Predictions of a model fitted to DFT for possibly hypothetical materials

## Ca$_{5}$V$_{3}$Sb$_{2}$Mo$_{2}$O$_{23}$ (space group P$\bar{1}$)
ML-DFT (r2SCAN) results
distance to the next conduction band: 0.09 eV

## Na3Ca3Ga6P (space group F23)
ML-r²SCAN+rVV10 results
distance to the next conduction band: 0.13 eV

## KScP$_{2}$O$_{7}$ (space group P2$_{1}$/c)
ML-DFT (r2SCAN) results
distance to the next conduction band: 0.00 eV

## RbGeSbO$_{4}$ (space group P2$_{1}$/m)
ML-DFT (r2SCAN) results
distance to the next conduction band: 0.42 eV

## Cs$_{2}$SnBr$_{5}$Cl (space group I4mm)
ML-r²SCAN+rVV10 results
distance to the next conduction band: 3.77 eV

## NaHgB3O6 (space group C2/c)
ML-DFT (r2SCAN) results
distance to the next conduction band: 0.44 eV

## Li$_{4}$RuSiO$_{6}$ (space group C2)
ML-DFT (r2SCAN) results
distance to the next conduction band: 0.34 eV

## Zn$_{3}$Ga$_{2}$Se$_{6}$ (space group R3)
ML-DFT (r2SCAN) results
distance to the next conduction band: 0.95 eV

## Y$_{2}$ZrTe$_{5}$ (space group Pnma)
ML-r²SCAN+rVV10 results
distance to the next conduction band: 0.04 eV

## CRhSCl2 (space group C2/c)
ML-r²SCAN+rVV10 results
distance to the next conduction band: 0.03 eV

## LaCu$_{3}$Ga$_{4}$O$_{12}$ (space group Im$\bar{3}$)
ML-r²SCAN+U results
distance to the next conduction band: 0.00 eV

## KCaGaF$_{6}$ (space group Ima2)
ML-DFT (r2SCAN) results
distance to the next conduction band: 2.24 eV

## LuTeI (space group R-3m)
ML-r²SCAN+rVV10 results
distance to the next conduction band: 1.31 eV

## Si$_{10}$H$_{5}$BrO$_{3}$ (space group P$\bar{1}$)
ML-r²SCAN+rVV10 results
distance to the next conduction band: 0.12 eV

## NaHoRuH$_{6}$ (space group P3m1)
ML-DFT (r2SCAN) results
distance to the next conduction band: 1.50 eV

## TlZnP3O9 (space group Pbcm)
ML-DFT (r2SCAN) results
distance to the next conduction band: 0.06 eV

## K$_{6}$Pb$_{2}$O$_{7}$ (space group P$\bar{1}$)
ML-DFT (r2SCAN) results
distance to the next conduction band: 1.21 eV

## Ba(BrO3)2 (space group P-42m)
ML-DFT (r2SCAN) results
distance to the next conduction band: 0.00 eV

## C$_{16}$H$_{11}$BrI$_{2}$S$_{2}$ (space group P$\bar{1}$)
ML-r²SCAN+rVV10 results
distance to the next conduction band: 0.07 eV

## MgBa$_{2}$Cl$_{6}$ (space group C2/m)
ML-r²SCAN+rVV10 results
distance to the next conduction band: 0.46 eV

## CsCeS$_{2}$F (space group P$\bar{4}$2$_{1}$c)
ML-r²SCAN+rVV10 results
distance to the next conduction band: 0.01 eV

## Si$_{30}$H$_{18}$Mg$_{4}$ (space group P$\bar{1}$)
ML-r²SCAN+rVV10 results
distance to the next conduction band: 0.16 eV

## LiAlGeS4 (space group I-4)
ML-DFT (r2SCAN) results
distance to the next conduction band: 1.26 eV

## C6H8NaIY2 (space group #2)
ML-r²SCAN+rVV10 results
distance to the next conduction band: 0.14 eV

## LiLu$_{2}$CuSe$_{4}$ (space group P2/m)
ML-r²SCAN+rVV10 results
distance to the next conduction band: 0.43 eV

## Cs2TlVO4 (space group Imm2)
ML-DFT (r2SCAN) results
distance to the next conduction band: 0.21 eV

## H$_{2}$UO$_{2}$Br$_{4}$ (space group C2/m)
ML-r²SCAN+rVV10 results
distance to the next conduction band: 0.06 eV

## Na$_{2}$CaPr$_{2}$Hf$_{2}$Te$_{4}$S$_{5}$ (space group P1)
ML-DFT (r2SCAN) results
distance to the next conduction band: 0.30 eV

## KF (space group Fm$\bar{3}$m)
ML-DFT (r2SCAN) results
distance to the next conduction band: 4.21 eV

## RbNaCdI2Cl2 (space group P1)
ML-r²SCAN+rVV10 results
distance to the next conduction band: 1.25 eV

## Ba$_{5}$ZrTi$_{4}$O$_{15}$ (space group Cmmm)
ML-DFT (r2SCAN) results
distance to the next conduction band: 0.02 eV

## NaLi$_{8}$NSe$_{3}$ (space group P$\bar{1}$)
ML-DFT (r2SCAN) results
distance to the next conduction band: 0.91 eV